These calculated values have been blurred a little, so none is exact

Calculations on a single P atom replacing Se immediately neighbouring one P atom in place of a host Se atom in bulk 2H-WSe2 with approximate HSE06 (remark: P_Se–P_Se(0) has its parts in two layers) yield a binding energy for all-neutral constituents of 0.42 eV.
With approximate HSE06, we obtain for the V_La-H_i complex in hexagonal La2O3 a binding energy (positive if they attract) (v_La(-3) + H_i(+1) → v_La–H_i(-2)) of 1.22 eV.
Calculations on Al at a Si site next to an extra, interstitial O atom in silicon with approximate HSE06 yield a distance of the +1/-1 level below the conduction band of 0.5 eV.
With approximate HSE06, we obtain for Ga replacing a Ge atom next to an O interstitial in diamond-cubic Ge a binding energy with pair and constituents neutral of 0.01 eV.
Calculations on interstitial N beside C on the Si site in 4H-SiC with approximate HSE06 (remark: C_Si–N_i(+1) can rearrange into a lower defect; the host may rearrange around C_Si–N_i(+1); C_Si–N_i can rearrange into a lower defect; N_i can rearrange into a lower defect) yield a pair binding energy at total charge +1 of 2.69 eV.
With approximate HSE06, we obtain for a hydrogen atom at an interstitial site beside a titanium atom occupying a hafnium site in Hf0.5Zr0.5O2 in hafnia's polar orthorhombic form, with Hf and Zr in alternate (001) planes a binding energy when E_F lies at mid-gap of 0.28 eV.
With approximate HSE06, we obtain for the first-neighbour pair formed by W at a site normally held by In and the O interstitial in crystalline InGaZnO4, with Ga and Zn ordered in rows (remark: W_In(+3) may not be converged) a binding energy of the complex formed via W_In(+3) + O_i(0) → W_In–O_i(+3) of 0.12 eV.
With approximate HSE06, we obtain for H at an interstitial site immediately neighbouring one Ge atom in place of a host Ga atom in beta-Ga2O3 (C2/m) an equilibrium binding energy at the host's own trapped hole's level of -0.46 eV.
Calculations on the P_S-Re_Mo pair in bulk 2H-MoS2 with approximate HSE06 (remark: the donor level of Re_Mo is probably too deep) yield a binding energy (Fermi level at mid-gap) of 0.76 eV.
With approximate HSE06, we obtain for the O_N-H_i pair in BN (F-43m) a E(+2/0) − E_VBM of 2.69 eV.
Calculations on a complex of As on the Ga sublattice and an empty Ga lattice site at nearest-neighbour separation in ZB GaAs with approximate HSE06 (remark: As_Ga–v_Ga can rearrange into a lower defect; v_Ga can rearrange into a lower defect) yield a binding energy (positive if they attract) (Fermi level at mid-gap) of 1.67 eV.
With approximate HSE06, we obtain for Hf in place of one Si atom beside Hf on the Si site in α-quartz SiO2 a reaction energy gain for Hf_Si(0) + Hf_Si(0) + h⁺ → Hf_Si–Hf_Si(+1) of 0.23 eV.
Calculations on Cl on O's site next to Nb on Zr's site in monoclinic ZrO2 with approximate HSE06 yield a position of the 0/-1 level above the VBM of 5.05 eV.
With approximate HSE06, we obtain for B on Si's site next to C on Si's site in β-Si3N4 (P63/m) a pair binding energy at total charge -3 of -0.64 eV.
With approximate HSE06, we obtain for Mn_int^0 in HfO2 (polar orthorhombic, unpaired electrons: 1) (remark: If the spin changes on the way, to 3 unpaired electrons, the barrier in r2SCAN could be as low as 1.61 eV; If the spin changes on the way, to 3 unpaired electrons, the barrier in HSE06 could be as low as 1.47 eV) a long-range migration barrier (along [0 0 1]) of 2.38 eV.
With approximate HSE06, we obtain for a vacancy left by a missing La atom in the first coordination shell of a single H interstitial in rhombohedral perovskite LaAlO3 a charge-conserving binding energy for v_La(-3) + H_i(+1) → v_La–H_i(-2) of 2.13 eV.